According to ML-r2SCAN+rVV10, SrZnI4 (Pnma) has an effective mass of holes of 1.50 mₑ.

At the ML-r2SCAN+rVV10 level, monoclinic Mo2Hg5O10 (P21/c, #14) shows an effective mass of holes of 2.13 mₑ.

At the ML-r2SCAN level, orthorhombic ZrLi2Na2S4 (Pmmn, #59) shows an effective mass of holes of 1.12 mₑ.

According to ML-r2SCAN+U+rVV10, monoclinic CePb2TlBr8 (P2/m, #10) has an effective mass of holes of 13.7 mₑ.

According to ML-HSE06 with spin-orbit coupling where it matters, averaged at 300 K, over all directions, tetragonal InBe2AgTe4 (I-42m, #121) has an avg. mh* at the HSE06 level of 0.41 mₑ.

At the ML-r2SCAN level, NaB15 (I212121) shows an effective mass of holes of 0.96 mₑ.

According to ML-r2SCAN+rVV10, RbLiGa2Br8 (Pmma) has an effective mass of holes of 4.2 mₑ.

According to ML-r2SCAN+rVV10, orthorhombic NaK2AsS4 (Fddd, #70) has an effective mass of holes of 2.22 mₑ.

According to ML-r2SCAN, Li2CaSnGeTe4 (Cm) has an effective mass of holes of 0.35 mₑ.

According to ML-r2SCAN+rVV10, K2Na2NdScBr5F5 (P-1) has an effective mass of holes of 4.8 mₑ.

According to ML-HSE06 with spin-orbit coupling where it matters, averaged at 300 K, orthorhombic InZnLiAsP (Pmm2, #25) has an avg. mh* at the HSE06 level of 0.312 mₑ.

According to ML-r2SCAN, TiSn9Se20 (C2/m) has an effective mass of holes of 0.77 mₑ.

According to ML-r2SCAN+rVV10, tetragonal GaGe7H4I4O8 (P-4, #81) has an effective mass of holes of 3.5 mₑ.

At the ML-r2SCAN+rVV10 level, triclinic CsAs3H4Br3Cl15 (P-1, #2) shows an effective mass of holes of 5.4 mₑ.

At the ML-r2SCAN level, trigonal C17H16N2O3 (P321, #150) shows an effective mass of holes of 10.3 mₑ.

At the ML-r2SCAN level, Pt2Ho2O7 pyrochlore shows an effective mass of holes of 1.74 mₑ.

According to ML-r2SCAN, monoclinic CuNaF4 (P21/c, #14) has an effective mass of holes of 7.9 mₑ.

At the ML-r2SCAN+rVV10 level, Ba3OTe2 (Pnma) shows an effective mass of holes of 1.19 mₑ.

At the ML-r2SCAN+U level, tetragonal Ni2BaF6 (P4/m, #83) shows an effective mass of holes of 14.3 mₑ.

At the ML-r2SCAN+rVV10 level, monoclinic VSrRbS4 (P21/m, #11) shows an effective mass of holes of 1.37 mₑ.

At the ML model of a calculation of effective masses (r2SCAN on HSE06's structure, without spin-orbit coupling) level, orthorhombic TiZr3O8 (Pmmm, #47) shows an average hole effective mass of 1.90 mₑ.

According to ML-r2SCAN, tetragonal Cr2Sr2OS2F2 (I4/mmm, #139) has an effective mass of holes of 2.04 mₑ.

At the ML-r2SCAN level, monoclinic SnZn9S10 (P21, #4) shows an effective mass of holes of 1.17 mₑ.

According to ML-r2SCAN+rVV10, Sr3Al2As4 (C2/c) has an effective mass of holes of 0.41 mₑ.

At the ML-r2SCAN+U+rVV10 level, monoclinic SnRbBrCl2 (Pm, #6) shows an effective mass of holes of 0.42 mₑ.

At the ML-r2SCAN+rVV10 level, rhombohedral BaNa4Sb2 (R-3m, #166) shows an effective mass of holes of 0.73 mₑ.

According to ML-r2SCAN, K6Ga2Se3S3 (P21/c) has an effective mass of holes of 6.7 mₑ.

At the ML-r2SCAN level, monoclinic AgCu4K3F12 (P2/m, #10) shows an effective mass of holes of 7.2 mₑ.

At the ML-r2SCAN level, monoclinic SnAu2HgS4 (C2/m, #12) shows an effective mass of holes of 0.61 mₑ.

At the ML-r2SCAN level, Ba3Sr2Zn4W3N12 (P21/m) shows an effective mass of holes of 2.41 mₑ.

According to ML-r2SCAN+U+rVV10, Rb4CoBiI2Cl7 (P-1) has an effective mass of holes of 3.7 mₑ.

At the ML-r2SCAN+rVV10 level, orthorhombic GeSiSe3 (Imma, #74) shows an effective mass of holes of 0.76 mₑ.